Estimates, from a fitted model

Columns: ML-estimated highest phonon frequency [cm⁻¹]; ML-estimated ΔH_f [eV/atom]; ML-estimated Debye temperature Θ_D [kelvins]; ML-estimated modulus of rigidity [GPa]; ML-estimated thermal conductivity [W/(m K)]
CaAg2S4Sn: 360 -0.83 189 13 0.65
Sr0.32Ca0.68N2: 1500 -0.55 390 32 4.20
Ge0.8Si0.2O2: 1000 -2.20 422 35 6.4
CaK2O8W2: 940 -2.53 272 20 1.54
Ta4Pd3Se16: 280 -0.64 187 20 4.13
AgDyF4: 440 -3.26 279 28 1.40
As2In2Lu2S3Se8: 330 -0.83 190 16 0.82
Cs0.75Rb0.25Tl0.9Cl3: 290 -1.51 130 7.0 0.434
cubic Br3Ca3Sb (Pm-3m, no. 221): 200 -1.96 242 20 1.82
Fe2.3009Ni0.406Mg0.253Mn0.019Al0.021O4: 690 -1.79 559 64 7.1
Co14O24Si5: 910 -1.96 536 62 4.53
SrMg(SiO3)2: 1100 -3.33 592 67 4.24
MnO3P: 1100 -2.40 469 42 3.74
K2PdS2: 340 -1.07 258 19 2.21
Nd2Ir2O6.9Se0.1: 660 -2.26 395 69 3.10
Mg2O: 420 -1.95 621 49 59
AsB2F18H3Sr2: 1800 -2.84 259 11 1.13
Sc0.86Ta0.14N: 630 -2.08 765 180 31.7
cubic MgPtTm4 (F-43m, no. 216): 220 -0.62 198 31 1.35
F4Ir: 680 -1.48 212 16 3.33
AsBrNa6O5: 760 -1.85 356 22 1.93
Ba4O5Zn: 480 -2.66 288 35 1.11
Br2OSb: 640 -0.91 149 10 1.09
BiH5C4SeBr2O7: 3000 -0.79 211 9 1.26
KAg0.99Cu0.01C2 (P4/mmm): 2000 0.30 221 13 4.43
Cl6Cs2KLa: 260 -2.47 160 7.9 0.72
InSnZn: 140 -0.04 178 16 53
K2NaIn0.98La0.02F6: 530 -3.02 335 22 2.25
FeO8Te5: 690 -1.08 282 31 2.02
Cl8CuH4O5Sr6: 1800 -2.35 268 18 1.41
Al1.8Fe0.2O3: 850 -3.28 858 120 10.5
Li3O15Sc4V3: 890 -3.05 545 50 4.32